| crystal | symmetry | case | theory | remark | result |
|---|---|---|---|---|---|
| Ca2InNbO6 | No. 87 | antisite niobium on the indium sublattice (NbIn) | ML-r²SCAN with HSE06 band edges | further charges may be stable | trap level E_t − E_v (0/1+) 4.31 eV |
| TlCuTiSe3 | Cmcm | (001) surface, from the bulk band edges | ML-r²SCAN+rVV10 | - | IP 4.80 eV |